Estimates for ideal, clean interfaces

1. tetragonal CuAl2(101)/orthorhombic V2B3(010): ML-estimated r2SCAN+rVV10 W_sep 3.93 J/m²